Machine-learning estimates, not calculations

theta-alumina, Mn–Ni defect pair (Mn(i)–Ni(i))
functional: estimated hybrid DFT (HSE06)
binding energy of the complex (Mn(i) (q = -1) + Ni(i) (q = 0) → (Mn(i)-Ni(i)) (q = -1), positive means attraction): 0.71 eV

zinc-blende SiGe, Cr–O defect pair (Cr(i)–O(i)), ordered alloy
functional: ML-predicted hybrid DFT (HSE06)
binding energy of the complex (Fermi energy at the conduction band edge, positive means attraction): 0.54 eV